{"compound": "BaWO₄", "space_group": "I4₁/a", "system": "C substituting for O (C_{O})", "method": "ML-r2SCAN with HSE06 band edges", "remark": "further charges may be stable", "acceptor level (0/-) above E_v [eV]": 4.03}
{"compound": "LaGaO₃", "space_group": "Pnma", "system": "Mg substituting for Ga (Mg_{Ga})", "method": "ML-r2SCAN with HSE06 band edges", "remark": "further charges may be stable", "acceptor level (0/-) above E_v [eV]": 0.61}